Output of a DFT surrogate for materials that may not exist:

With ML-r2SCAN, we obtain for Ca2BiSbO6 in No. 14 a mean κ_lat at 300 K with no phonon–isotope scattering (r2SCAN phonon BTE) of 2.76 W/mK.

Calculations on Y2OSe2 in No. 14 with ML-r2SCAN+rVV10 yield a mean κ_lat at 300 K with no phonon–isotope scattering (r2SCAN phonon BTE) of 3.24 W/mK.

Calculations on BaSr4CaO6 in No. 56 (300 K) with ML-r2SCAN yield a lattice thermal conductivity without isotope scattering of 3.6 W/mK.

With ML-r2SCAN+rVV10, we obtain for H6Ir2Se9O3 in No. 1 a mean κ_lat at 300 K with no phonon–isotope scattering (r2SCAN phonon BTE) of 2.07 W/mK.

Calculations on NaTl6In7S14 in No. 148 (temperature: 300) with ML-r2SCAN yield a mean κ_lat at 300 K with no phonon–isotope scattering (r2SCAN phonon BTE) of 0.72 W/mK.

Calculations on Zn6Si3Ni4Ge2O20 in No. 2 (temperature: 300) with ML-r2SCAN yield a mean κ_lat at 300 K with no phonon–isotope scattering (r2SCAN phonon BTE) of 7.8 W/mK.

Calculations on Ca3BeSe4 in Cmmm (temperature: 300) with ML-r2SCAN yield a mean κ_lat at 300 K with no phonon–isotope scattering (r2SCAN phonon BTE) of 3.9 W/mK.

Calculations on K2SrV4O12 in P4/nbm (at 300 K) with ML-r2SCAN yield a lattice thermal conductivity without isotope scattering of 1.29 W/mK.

With ML-r2SCAN+rVV10, we obtain for LiAgAl2S4 in I-4 (temperature: 300) a mean κ_lat at 300 K with no phonon–isotope scattering (r2SCAN phonon BTE) of 3.06 W/mK.

With ML-r2SCAN, we obtain for Li2BeZnAs2 in No. 148 (temperature: 300) a mean κ_lat at 300 K with no phonon–isotope scattering (r2SCAN phonon BTE) of 3.5 W/mK.

With ML-r2SCAN, we obtain for CaSnCo2O8 in No. 15 (300 K) a lattice thermal conductivity without isotope scattering of 6.9 W/mK.

With ML-r2SCAN+rVV10, we obtain for Fr2ZnTe2 in No. 72 a mean κ_lat at 300 K with no phonon–isotope scattering (r2SCAN phonon BTE) of 0.66 W/mK.

Calculations on RbZnSb in No. 216 (300 K) with ML-r2SCAN yield a lattice thermal conductivity without isotope scattering of 1.48 W/mK.

With ML-r2SCAN, we obtain for BiAgCr2O8 in No. 119 (300 K) a lattice thermal conductivity without isotope scattering of 1.11 W/mK.

With ML-r2SCAN, we obtain for Ca3In2P4 in No. 58 (300 K) a lattice thermal conductivity without isotope scattering of 2.50 W/mK.

Calculations on Rb3TaS4 in Cm (at 300 K) with ML-r2SCAN+rVV10 yield a lattice thermal conductivity without isotope scattering of 0.38 W/mK.